tetragonal BeGe₂P₂ (P4̄m2, No. 115), (112)-oriented surface; ML-r2SCAN+rVV10; ionization potential (IP): 5.27 eV